Y7Hg8Te8Se21 in Immm by ML-DFT (r2SCAN) -> ωp,min 0.04 eV